Approximate values from a learned model for possibly hypothetical materials.

With ML-r2SCAN, we obtain for P in Cu at 550 K a segregation free energy at grain boundaries (ΔF$_{seg}$) of -0.87 eV.
With ML-r2SCAN, we obtain for the Mg impurity in Ti at T = 800 K a segregation free energy at grain boundaries (ΔF$_{seg}$) of -0.17 eV.